## TiSn₂Te₃S₂O₈(10-17) surface in R-3m, no. 166, from the bulk band edges
ML-DFT-r2SCAN results
ionization potential: 5.38 eV

## Zn₂GeAs₄(112) surface in Pnma, no. 62, from the bulk band edges
ML-DFT-r2SCAN results
ionization potential: 4.94 eV

## YbSc3H4O8 in Cmce, (021) surface, from the bulk band edges
ML-r²SCAN+U results
ionization potential: 6.13 eV

## sodium hexathiohypodiphosphate (Na₄P₂S₆) in C2/m, no. 12, (001)-oriented surface, from the bulk band edges
ML-DFT-r2SCAN results
ionization potential: 5.25 eV

## BaCa₂Cl₆(2-1-11) surface in P-31m, no. 162, from the bulk band edges
ML-DFT-HSE06 results
ionization potential: 8.44 eV

## IrPSe in P21/c, (010) surface, from the bulk band edges
ML-DFT-HSE06 results
ionization potential: 6.01 eV

## gold(III) chloride (AuCl₃) in C2/m, no. 12, (010)-oriented surface, from the bulk band edges
ML-DFT-HSE06 results
ionization potential: 8.43 eV

## Na₂RuTeO₆(11-20) surface in R3, no. 146, from the bulk band edges
ML-DFT-HSE06 results
ionization potential: 6.44 eV